# Surrogate-model predictions for materials that may not exist

Formula & Space group & Method & Mean phonon frequency [cm-1] \\
\hline
NiV2GeS4 & P-3m1, no. 164 & ML-r2SCAN & 242 \\
CuBaC3OF3 & C2/c, no. 15 & ML-r2SCAN & 463 \\
TlCuTiS3 & Cmcm & ML-r2SCAN & 179 \\
Al4CaO7 & Pnma, no. 62 & ML-r2SCAN & 465 \\
CrSbMoAsO10 & P2_1/c, no. 14 & ML-r2SCAN & 418 \\
CsTaP2O8 & P-3, no. 147 & ML-r2SCAN & 468 \\
Sn3HfS8 & Pm, no. 6 & ML-r2SCAN+rVV10 & 209 \\
VBi24Te3W4Au10 & Pm, no. 6 & ML-r2SCAN+rVV10 & 89 \\